Approximate values from a learned model:

According to ML-r2SCAN+rVV10 with HSE06 band edges, a film of LaPb3 (100) [Pm-3m] on SrMg2N2 (10-11) [P-3m1], fit 2 (remark: this method failed a lab check) has a Schottky barrier to the conduction band of 1.48 eV.
According to ML-r2SCAN+rVV10 with HSE06 band edges, a film of FePd (101) [P4/mmm] on TaBO4 (110) [I41/amd] (remark: this method failed a lab check) has a Schottky barrier to the conduction band of 1.18 eV.
According to ML-r2SCAN+rVV10 with HSE06 band edges, a film of PdSi (101) [Pnma] on LuNiSb (110) [F-43m] (remark: this method failed a lab check) has a Schottky barrier to the conduction band of 0.21 eV.
According to ML-r2SCAN+rVV10 with HSE06 band edges, P63/mcm Ti5Si3(10-10) on I41/a SrMoO4(001) (remark: this method failed a lab check) has a Schottky barrier to the conduction band of 0.53 eV.
According to ML-r2SCAN+rVV10 with HSE06 band edges, a film of ZrN (100) [Fm-3m] on CdSe (110) [F-43m] (remark: this method failed a lab check) has a Schottky barrier to the conduction band of -0.15 eV.
At the ML-r2SCAN+rVV10 with HSE06 band edges level, a film of TaN (10-10) [P-6m2] on LiF (100) [Fm-3m] (remark: this method failed a lab check) shows a Schottky barrier to the conduction band of 5.58 eV.
According to ML-r2SCAN+rVV10 with HSE06 band edges, a film of Fe (100) [Im-3m] on HfPdSn (100) [F-43m] (remark: this method failed a lab check) has a Schottky barrier to the conduction band of 0.25 eV.
According to ML-r2SCAN+rVV10 with HSE06 band edges, a film of TmIn3 (100) [Pm-3m] on SrO2 (001) [I4/mmm] (remark: this method failed a lab check; 4f levels left out) has a Schottky barrier to the conduction band of 1.91 eV.
According to ML-r2SCAN+rVV10 with HSE06 band edges, a film of TiC (100) [Fm-3m] on BaTe3 (100) [P-421m] (remark: this method failed a lab check) has a Schottky barrier to the conduction band of 0.59 eV.
According to ML-r2SCAN+rVV10 with HSE06 band edges, a film of NiAs (10-10) [P63/mmc] on CuSbS2 (001) [Pnma] (remark: this method failed a lab check) has a Schottky barrier to the conduction band of 0.66 eV.
According to ML-r2SCAN+rVV10 with HSE06 band edges, a film of TaRu (110) [P4/mmm] on AlGaN2 (010) [Pmc21] [wurtzite (10-10)] (remark: this method failed a lab check) has a Schottky barrier to the conduction band of 1.80 eV.
According to ML-r2SCAN+rVV10 with HSE06 band edges, Fd-3m ScNi2(110) on R-3c InF3(10-14) (remark: this method failed a lab check) has a Schottky barrier to the conduction band of 0.16 eV.